A fitted model's guesses for possibly hypothetical materials.

Task: estimate the ML model of the study of a defect (r2SCAN, against HSE06's band edges) result for Ta on the Cu site (Ta_Cu) in Cu2GeS2Te (Imm2) (remark: further charges may be stable).
Answer: defect's formation energy in mid-gap, under the growth that favours it 3.34 eV

Task: estimate the ML-DFT-r2SCAN result for the a-SiO2/a-HfO2 interface with Ra–Ta oxide interlayer (cation ratio 50:50) (remark: a learned potential made the glass; this method failed a lab check; the HfO2 is largely crystalline).
Answer: threshold shift -0.754 V

Q: What does ML-DFT-r2SCAN give for Ag2Bi3NiTl3 (P-62m)?
A: The predicted band gap is 0.00 eV.

Task: estimate the ML-r2SCAN with HSE06 band edges result for a vacant Al site (Va_Al) in Al2N4Sr3 (C2/c) (at the chemical potential limit most favorable to the defect) (remark: further charges may be stable).
Answer: formation energy with Fermi level in mid gap 3.60 eV

Task: estimate the ML-DFT-r2SCAN result for Ge16LaNi47 (I4/mmm).
Answer: energy of formation -0.25 eV per atom

Q: What does ML-DFT-r2SCAN give for Ca2Ge2Sr (C2/c)?
A: The bulk modulus is 37.9 GPa.

Task: estimate the ML-HSE06 + SOC result for the InP/Al0.8125In0.1875Sb heterojunction, pseudomorphic on Al0.25Ga0.75Sb(110) (remark: this method failed a lab check).
Answer: hole barrier from the first layer into the second -0.64 eV

Q: What does ML-r2SCAN+rVV10 give for I4/mcm Hf2Ge(101) on R-3m Ba3As2O8(01-12) (remark: this method failed a lab check)?
A: The work of separation is 1.40 J/m².

Q: What does ML-DFT-r2SCAN give for CuHf2NiRb2S6 (I-4)?
A: The mean electron mass is 4.3 electron masses.

Task: estimate the ML-DFT-r2SCAN result for O4Si2Y (R-3m).
Answer: energy of formation -2.85 eV per atom

Task: estimate the ML-DFT-r2SCAN result for B51Mo34W10Ti5 glass (remark: a learned potential made the glass; the modulus is about 15% above a fully relaxed glass's).
Answer: Young's modulus 280 GPa

Task: estimate the ML model of a dielectric-dependent hybrid + SOC result for the β-Al1.25In0.25Ga0.5O3/β-Al0.5Ga1.5O3 heterojunction, pseudomorphic on β-AlIn0.5Ga0.5O3(010) (remark: this method failed a lab check).
Answer: electron barrier from the first layer into the second -0.28 eV